Estimates for ideal, clean interfaces

tetragonal lead chlorofluoride (001)/cubic platinum diphosphide (100)
functional: surrogate r²SCAN+rVV10
ideal work of separation: 0.71 J/m2

monoclinic scandium niobate (110)/monoclinic scandium tantalate (110)
functional: surrogate r²SCAN+rVV10
ideal work of separation: 2.93 J/m2

P-3m1 Sb2Te(0001) on P-3m1 Ho2O2Se(0001)
functional: surrogate r²SCAN+rVV10
remark: this method failed a lab check: work of separation
ideal work of separation: 0.28 J/m2

P4/nmm AgLaOS(001) on Pm-3m BaZrO3(100)
functional: surrogate r²SCAN+rVV10
ideal work of separation: 1.32 J/m2